## junction between β-Ga$_2$O$_3$ and β-In$_{0.5}$Al$_{1.5}$O$_3$ on a ($\bar{2}$01) β-Al$_{0.75}$Ga$_{1.25}$O$_3$ substrate
an ML model of a dielectric-dependent hybrid + spin-orbit coupling results
remark: this method failed a lab check
VBO (β-Ga$_2$O$_3$ − β-Al$_{1.5}$In$_{0.5}$O$_3$): -0.01 eV

## junction between strontium zirconate and Sr$_{0.5}$Ba$_{0.5}$TiO$_3$ on a (001) Sr$_{0.5}$Pb$_{0.5}$ZrO$_3$ substrate
an ML model of a dielectric-dependent hybrid + spin-orbit coupling results
remark: this method failed a lab check
VBO (SrZrO$_3$ − Ba$_{0.5}$Sr$_{0.5}$TiO$_3$): -0.95 eV

## junction between β-Ga$_2$O$_3$ and β-Ga$_{1.75}$Al$_{0.25}$O$_3$ on a (001) β-Al$_{0.5}$Ga$_{1.5}$O$_3$ substrate
an ML model of a dielectric-dependent hybrid + spin-orbit coupling results
remark: this method failed a lab check
VBO (β-Ga$_2$O$_3$ − β-Al$_{0.25}$Ga$_{1.75}$O$_3$): 0.00 eV

## junction between β-Ga$_2$O$_3$ and β-In$_{0.5}$Al$_{1.5}$O$_3$ on a ($\bar{2}$01) β-AlGaO$_3$ substrate
an ML model of a dielectric-dependent hybrid + spin-orbit coupling results
remark: this method failed a lab check
VBO (β-Ga$_2$O$_3$ − β-Al$_{1.5}$In$_{0.5}$O$_3$): -0.01 eV

## junction between NaSb$_{0.75}$Ta$_{0.25}$O$_3$ and BiAlO$_3$ on a (001) CaZr$_{0.75}$Hf$_{0.25}$O$_3$ substrate
an ML model of a dielectric-dependent hybrid + spin-orbit coupling results
remark: this method failed a lab check
VBO (NaTa$_{0.25}$Sb$_{0.75}$O$_3$ − BiAlO$_3$): -1.04 eV

## KTaO3/PbSnO3 on Sr0.5Pb0.5Hf0.75Ti0.25O3(001)
an ML model of a dielectric-dependent hybrid + spin-orbit coupling results
remark: this method failed a lab check
VBO (KTaO$_3$ − PbSnO$_3$): -0.48 eV

## junction between β-AlGa$_{0.5}$In$_{0.5}$O$_3$ and β-Ga$_{0.5}$Al$_{1.5}$O$_3$ on a ($\bar{2}$01) β-Ga$_2$O$_3$ substrate
an ML model of a dielectric-dependent hybrid + spin-orbit coupling results
remark: this method failed a lab check
VBO (β-AlIn$_{0.5}$Ga$_{0.5}$O$_3$ − β-Al$_{1.5}$Ga$_{0.5}$O$_3$): 0.62 eV

## YLuO3/Sr0.5Pb0.5ZrO3 on PbHfO3(001)
an ML model of a dielectric-dependent hybrid + spin-orbit coupling results
remark: this method failed a lab check
VBO (YLuO$_3$ − Sr$_{0.5}$Pb$_{0.5}$ZrO$_3$): -0.35 eV

## junction between β-Al$_{1.5}$In$_{0.25}$Ga$_{0.25}$O$_3$ and β-AlGaO$_3$ on a (001) β-AlGaO$_3$ substrate
an ML model of a dielectric-dependent hybrid + spin-orbit coupling results
remark: this method failed a lab check
VBO (β-Al$_{1.5}$In$_{0.25}$Ga$_{0.25}$O$_3$ − β-AlGaO$_3$): -0.12 eV

## junction between La$_{0.5}$Y$_{0.5}$Al$_{0.75}$Sc$_{0.25}$O$_3$ and silver tantalate on a (001) AgTaO$_3$ substrate
an ML model of a dielectric-dependent hybrid + spin-orbit coupling results
remark: this method failed a lab check
VBO (La$_{0.5}$Y$_{0.5}$Al$_{0.75}$Sc$_{0.25}$O$_3$ − AgTaO$_3$): -0.75 eV

## junction between β-In$_{0.5}$Al$_{1.5}$O$_3$ and β-Al$_{1.25}$In$_{0.5}$Ga$_{0.25}$O$_3$ on a ($\bar{2}$01) β-Al$_{0.75}$Ga$_{1.25}$O$_3$ substrate
an ML model of a dielectric-dependent hybrid + spin-orbit coupling results
remark: this method failed a lab check
VBO (β-Al$_{1.5}$In$_{0.5}$O$_3$ − β-Al$_{1.25}$In$_{0.5}$Ga$_{0.25}$O$_3$): -0.15 eV

## junction between barium zirconate and NaSb$_{0.5}$Ta$_{0.5}$O$_3$ on a (001) LSAT substrate
an ML model of a dielectric-dependent hybrid + spin-orbit coupling results
remark: this method failed a lab check
VBO (BaZrO$_3$ − NaTa$_{0.5}$Sb$_{0.5}$O$_3$): 0.57 eV

## β-Al0.25In0.25Ga1.5O3/β-Al1.25Ga0.75O3 on β-Al1.5In0.25Ga0.25O3(001)
an ML model of a dielectric-dependent hybrid + spin-orbit coupling results
remark: this method failed a lab check
VBO (β-Al$_{0.25}$In$_{0.25}$Ga$_{1.5}$O$_3$ − β-Al$_{1.25}$Ga$_{0.75}$O$_3$): 0.26 eV

## β-Al0.5Ga1.5O3/β-Al1.25Ga0.75O3 on β-Al0.75In0.25GaO3(010)
an ML model of a dielectric-dependent hybrid + spin-orbit coupling results
remark: this method failed a lab check
VBO (β-Al$_{0.5}$Ga$_{1.5}$O$_3$ − β-Al$_{1.25}$Ga$_{0.75}$O$_3$): 0.14 eV

## BiScO3/SrZr0.25Ti0.75O3 on PrScO3(001)
an ML model of a dielectric-dependent hybrid + spin-orbit coupling results
remark: this method failed a lab check
VBO (BiScO$_3$ − SrZr$_{0.25}$Ti$_{0.75}$O$_3$): 0.67 eV

## LaScO3/SrSnO3 on La0.5Y0.5Sc0.75Lu0.25O3(001)
an ML model of a dielectric-dependent hybrid + spin-orbit coupling results
remark: this method failed a lab check
VBO (LaScO$_3$ − SrSnO$_3$): 0.68 eV